Neural-network predictions for possibly hypothetical materials (not calculations):

NbRuSb(110)/BeSe(110) junction
functional: ML-r2SCAN+rVV10
remark: this method failed a lab check
work of separation: 1.04 J/m²

monolayer h-BN on Ru(11-20)
functional: ML-r2SCAN+rVV10 with HSE06 band edges
remark: this method failed a lab check
electron barrier: 2.25 eV

Ir2O3 [P6cc], Ir migration by the vacancy mechanism, charge: 3, path: the easiest
functional: ML-HSE06 on a learned potential's paths
migration barrier: 2.24 eV

InGaSb (In content 18.75%)/AlGaSb (Al content 18.75%) heterojunction (substrate: In0.75Ga0.25Sb(001))
functional: ML-HSE06 + SOC
remark: this method failed a lab check
hole barrier from the first layer into the second: 0.05 eV

PdSn4/GaAs(110) interface
functional: ML-DFT (r2SCAN)
interface energy: 0.66 J/m²

MgO(100)/PrB6(111) junction
functional: ML-r2SCAN+rVV10
remark: this method failed a lab check
work of separation: 0.80 J/m²

RhZrTe4 [P-3m1, #164]
functional: ML-r2SCAN+rVV10
bulk modulus: 36.9 GPa

F-43m ZnSe(110) on Fm-3m MgSe(100)
functional: ML-r2SCAN+rVV10 with HSE06 band edges
valence offset (film less substrate): 0.11 eV

amorphous Sc53La36Si11 oxide
functional: ML-DFT (r2SCAN)
remark: a learned potential made the glass
predicted gap with tail states: 4.10 eV

a-(In2O3)0.57(Nb2O5)0.34(Al2O3)0.09
functional: ML-DFT (r2SCAN)
remark: a learned potential made the glass
static dielectric constant: 18.2

YAgSeS [R-3m, #166]
functional: ML-DFT (r2SCAN)
shear modulus: 20.7 GPa

ScRe2 on diamond(001)
functional: ML-r2SCAN with HSE06 band edges
remark: this method failed a lab check
electron barrier: 3.92 eV

amorphous Si59Al37Ba4 oxynitride with 34% N
functional: ML-r2SCAN with HSE06's shift
remark: a learned potential made the glass; this method failed a lab check
predicted Tauc gap: 5.36 eV

amorphous Sb15Se69S16
functional: ML-r2SCAN+D3
remark: a learned potential made the glass
predicted gap without tail states: 1.28 eV

Pt(111) on Sc2O3(110) (bixbyite structure)
functional: ML-r2SCAN+rVV10 with HSE06 band edges
electron barrier: 3.06 eV

Ca11Sn6As2S21O7 [Cc, #9]
functional: ML-DFT (r2SCAN)
static dielectric constant: 12.2